Estimates, from a fitted model

Table. ML-estimated fundamental gap [eV].
Au₂S₂Sr (I4₁/amd) is 2.50
CdSe₀.₈₅Te₀.₁₅ is 1.54
Sn₀.₄₆Ge₀.₅₄Se is 0.95
LiGa0.25In0.75Ge2Se6 is 2.36
Ca0.11Zn0.89Mg2N2 is 2.51
EuGeHgS₄ is 2.35
Nb₀.₇₅F₀.₂₅S₂ is 1.18
Cu₃NbS₃.₉₄Se₀.₀₆ is 2.57
Hf₀.₇₅Zr₀.₂₅O₂ (Fm-3m) is 5.16
AgLaSeTe is 1.45
Ba₂V₂Te₁.₆Ce₀.₄O₁₁ (P2₁/m) is 2.94
Ho₂.₇₆Pr₀.₂₄Mg₀.₅SiS₇ is 2.65
Cd₂Sn₀.₉Ti₀.₁O₄ is 3.15
Rb₂AgEr₀.₄Sb₀.₆Br₆ is 2.31
VH5InO5N is 3.41
AlP₀.₁₁Sb₀.₈₉ is 1.61
Cd8Se7O is 1.60
Nb₂.₉₂Mo₀.₀₈Br₈ is 0.41
HMnN₂ is 1.95
MgO₁₀Te₂Tl₆ is 2.65
Sr3AsN is 1.21
Ho₀.₈Gd₀.₂N is 1.47
Hf₀.₃₅Ti₀.₆₅S₃ is 1.27
TlCrSe₁.₉S₀.₁ is 0.53
MgTeO4 (Cmcm) is 3.81
MnBi₀.₂Sb₁.₈Te₄ is 0.18
Ba₂Hg₅In₆Se₁₆ is 1.68
Sr3Cu4TeO10 is 1.91
K₂O₃Ru (P2₁/m) is 0.73
PdS₀.₉₅O₀.₀₅ is 0.98
K₀.₆Cs₁.₄AgPO₄ is 3.60
I₆K₂Pd (P4/mnc) is 1.15